ML-r2SCAN+U predicts that Mg2ScSbO6 in No. 14 has an elastic tensor component C12 of 118 GPa.
ML-r2SCAN+rVV10 gives Sr6TaWSe9 in C2/c an elastic tensor component C12 of 31 GPa.
ML-DFT (r2SCAN) predicts that SrSiAl4 in Pmma has an elastic tensor component C12 of 41 GPa.
ML-DFT (r2SCAN) gives La3Al4Si2 in No. 189 an elastic tensor component C12 of 52 GPa.
ML-DFT (r2SCAN) gives Mg7Al5In5Cu7 in No. 8 an elastic tensor component C12 of 44 GPa.
ML-DFT (r2SCAN) predicts that Co2Ir8Pd4Ru in No. 65 has an elastic tensor component C12 of 205 GPa.
ML-DFT (r2SCAN) gives YTl3Si26C in No. 160 an elastic tensor component C12 of 40 GPa.
ML-DFT (r2SCAN) predicts that Sc14InAu in No. 123 has an elastic tensor component C12 of 38 GPa.
ML-DFT (r2SCAN) gives YPt6B2 in No. 191 an elastic tensor component C12 of 180 GPa.
ML-DFT (r2SCAN) predicts that Rh6GaSn in No. 187 has an elastic tensor component C12 of 180 GPa.
ML-DFT (r2SCAN) gives AgGeIrO6 in C2/c an elastic tensor component C12 of 129 GPa.
ML-DFT (r2SCAN) gives ordered Mg0.75Zn0.25O2 in No. 187 an elastic tensor component C12 of 112 GPa.
ML-r2SCAN+rVV10 predicts that Sr3Ta2Sb7 in No. 139 has an elastic tensor component C12 of 47 GPa.
ML-DFT (r2SCAN) gives Sr2Ni4PtB4 in No. 115 an elastic tensor component C12 of 79 GPa.
ML-DFT (r2SCAN) predicts that SmAu2V2 in No. 129 has an elastic tensor component C12 of 82 GPa.
ML-DFT (r2SCAN) predicts that Cu4AgSr in No. 216 has an elastic tensor component C12 of 71 GPa.
ML-r2SCAN+rVV10 gives CuBiSe in No. 156 an elastic tensor component C12 of 48 GPa.
ML-DFT (r2SCAN) gives Y4FeAs6P2Ir9 in No. 115 an elastic tensor component C12 of 137 GPa.
ML-DFT (r2SCAN) gives Ti2RhTe2 in No. 72 an elastic tensor component C12 of 55 GPa.
ML-r2SCAN+rVV10 predicts that C2H4BrN3 in No. 14 has an elastic tensor component C12 of 12 GPa.
ML-DFT (r2SCAN) predicts that BaSrRu2In4 in No. 38 has an elastic tensor component C12 of 51 GPa.
ML-DFT (r2SCAN) predicts that PrRuB4 in No. 157 has an elastic tensor component C12 of 100 GPa.
ML-DFT (r2SCAN) gives Mn4Rh2IrGa in No. 20 an elastic tensor component C12 of 115 GPa.
ML-r2SCAN+rVV10 and r2SCAN gives BiNi2CrTe4 in No. 124 an elastic tensor component C12 of 31 GPa.
ML-DFT (r2SCAN) gives RuCoIr6 in P4/mmm an elastic tensor component C12 of 213 GPa.
ML-DFT (r2SCAN) predicts that GdP2 in No. 96 has an elastic tensor component C12 of 48 GPa.
ML-DFT (r2SCAN) gives Th2Zn17-type Sm2Zn17 an elastic tensor component C12 of 57 GPa.
ML-DFT (r2SCAN) gives BaPdAs in P213 an elastic tensor component C12 of 51 GPa.
ML-r2SCAN+rVV10 predicts that Tl3Pb2Cl8 in No. 2 has an elastic tensor component C12 of 14 GPa.
ML-DFT (r2SCAN) gives SrHfPt in No. 129 an elastic tensor component C12 of 51 GPa.
ML-DFT (r2SCAN) gives Nb3Pd22Au11 in No. 141 an elastic tensor component C12 of 153 GPa.
ML-DFT (r2SCAN) predicts that La2NiCu3Si4 in No. 115 has an elastic tensor component C12 of 56 GPa.